Surrogate-model predictions

We ran surrogate r2SCAN+rVV10 on CaAgP(10-10)/KDyS2(0001) and found that its work of separation is 1.14 J/m². We ran surrogate r2SCAN+rVV10 on MgCN2(01-12)/rhombohedral Ga2O3(10-11) and found that its work of separation is 0.88 J/m². When Ag3AsS4(110)/CsPbF3(100) is calculated with surrogate r2SCAN+rVV10, the work of separation is 0.36 J/m². When Pm-3m TmAu(110) on I4/mmm Na2HgO2(001) is calculated with surrogate r2SCAN+rVV10 (remark: this method failed a lab check: work of separation), the work of separation is 1.26 J/m². We ran surrogate r2SCAN+rVV10 on ScSe(100)/CoPt(001) and found that its work of separation is 2.6 J/m². When TiB(001)/V3Si(100) is calculated with surrogate r2SCAN+rVV10, the work of separation is 5.01 J/m². When Fdd2 Sr3P4(010) on Pnnm FeP2(101) is calculated with surrogate r2SCAN+rVV10, the work of separation is 1.29 J/m². We ran surrogate r2SCAN+rVV10 on the SnO2(101)–Ca(111) interface (remark: this method failed a lab check: a work of adhesion's change between two substrates) and found that its work of separation is 4.07 J/m². When ZnSiN2(010)/AlGaN2(100) [wurtzite (11-20)] is calculated with surrogate r2SCAN+rVV10, the work of separation is 4.78 J/m². We ran surrogate r2SCAN+rVV10 on Sc3InN(110)/Ti2AlN(0001) and found that its work of separation is 2.32 J/m². When FeNi(001)/Ti5Si3(0001) is calculated with surrogate r2SCAN+rVV10, the work of separation is 3.92 J/m². We ran surrogate r2SCAN+rVV10 on P6/mmm HfB2(0001) on Fm-3m Pt(111) and found that its work of separation is 6.23 J/m². When CoPt(001)/RuAl2(111) is calculated with surrogate r2SCAN+rVV10 (remark: this method failed a lab check: work of separation), the work of separation is 3.4 J/m². We ran surrogate r2SCAN+rVV10 on Zn2PN3(100)/triclinic HfZrO4(001) [baddeleyite (001)] and found that its work of separation is 2.11 J/m². When Ni2Ge(001)/Hf2Ge(211) is calculated with surrogate r2SCAN+rVV10, the work of separation is 3.87 J/m². We ran surrogate r2SCAN+rVV10 on ScSi(111)/FeNi3(100) and found that its work of separation is 3.76 J/m². We ran surrogate r2SCAN+rVV10 on Nb2AlC(0001)/Co2FeAl(100) and found that its work of separation is 5.04 J/m². We ran surrogate r2SCAN+rVV10 on ScB12(100)/Pb(100) and found that its work of separation is 1.27 J/m². When Pm-3m TaIr3(111) on Pbcm PbO(100) is calculated with surrogate r2SCAN+rVV10 (remark: this method failed a lab check: work of separation), the work of separation is 1.15 J/m². We ran surrogate r2SCAN+rVV10 on P63/mmc Zr2InN(0001) on I4/mmm Sr2TiO4(110) (remark: this method failed a lab check: work of separation) and found that its work of separation is 1.82 J/m². We ran surrogate r2SCAN+rVV10 on Pnma TiB(210) on P42/mnm MoO2(100) and found that its work of separation is 3.19 J/m². We ran surrogate r2SCAN+rVV10 on Ag(111)/TiW(110) [bcc (110)] and found that its work of separation is 2.92 J/m². When Pm-3m ThRh3(111) on P63/mmc BN(0001) is calculated with surrogate r2SCAN+rVV10 (remark: this method failed a lab check: work of separation), the work of separation is 0.58 J/m². We ran surrogate r2SCAN+rVV10 on Nb3Te(111)/Mg2Si(111) (remark: this method failed a lab check: work of separation) and found that its work of separation is 2.55 J/m².